These calculated values have been blurred a little, so none is exact.

Density functional theory with approximate hybrid DFT (HSE06) puts the segregation energy (from the interior of GaAs) for substitutional O on the As site at the Al0.5Ga0.5As/GaAs(001) interface (1.56×10¹⁴ cm⁻²) at about -1.1 eV.
Going by approximate DFT (r2SCAN), the solute-vacancy binding energy (positive if they attract) for Cu-vacancy-assisted migration of Cu-site Mn in Cu (copper) should be about 0.07 eV.
Our approximate hybrid DFT (HSE06) estimate of the transition level above valence band (+1/0) for Al on Si's site next to interstitial Na in α-quartz SiO2 (P3221) is about 0.17 eV.
The entry for interstitial Ta diffusion in ZnO (zinc monoxide) (q=+5) (remark: In r2SCAN a form with the displaced host atom further from the guest, or the host further rearranged, lies up to 0.8 eV below the lowest compact form) records the approximate DFT (r2SCAN) migration barrier (within the (0 0 1) plane) as about 1.54 eV.
Method: approximate hybrid DFT (HSE06); property: transition level above valence band (0/-1); structure: a complex of the Si vacancy and a F substitutional on C in 4H-carborundum (P6_3mc, hexagonal); value: about 1.62 eV.
The approximate r2SCAN (VASP, relaxed) data give the segregation energy from the bulk for a-Ti0.50Si0.50/Si (contact sample 10, dopant: P_Si, plane 3, site 2, NN: 4 Si) as -0.23 eV.
